Surrogate-model predictions (not calculations)

Within ML-DFT-r2SCAN, Sn3Ta5O15 (space group Cm, no. 8) is found to have an estimated E_gap of 0.00 eV.
Within ML-DFT-r2SCAN, K5Sr2Pa4GaO16 (space group P-1, no. 2) is found to have an estimated E_gap of 3.33 eV.
Within ML-DFT-r2SCAN, BaMg3VCdN5 (space group P2_12_12_1, no. 19) is found to have an estimated E_gap of 2.31 eV.
Within ML-r2SCAN+rVV10, HoAgO2 (space group R-3m, no. 166) (remark: 4f levels left out) is found to have an estimated E_gap of 2.80 eV.